{"formula": "monoclinic ZnYF5", "sg": "C2/c, #15", "case": "Zn_Y defect, under the most favorable growth conditions for the defect", "xc": "ML-r²SCAN with HSE06 band edges", "remark": "further charges may be stable", "defect formation energy at mid-gap [eV]": -0.49}